The reference value for the ML-estimated atomic volume of CsHg2Br4.25Cl0.75 is 33.3 Å³.
The reference value for the ML-estimated atomic volume of Sr2AsInO6 is 12.43 Å³.